Estimated by a model fitted to DFT

| crystal | symmetry | system | functional | remark | result |
|---|---|---|---|---|---|
| hafnium zirconium oxide HfZrO4 | Pc, No. 7 | complex of a substitutional silicon impurity at the zirconium site and a substitutional carbon impurity at the hafnium site, compositionally ordered alloy | surrogate DFT-HSE06 | shallow levels aren't counted | charge-state transition level (-4/-2) referenced to the VBM 4.99 eV |
| antiferrodistortive SrTiO3 | - | complex of a nickel interstitial and a substitutional fluorine impurity at the oxygen site | surrogate DFT-HSE06 | shallow levels aren't counted | charge-state transition level (+1/+2) referenced to the VBM 2.88 eV |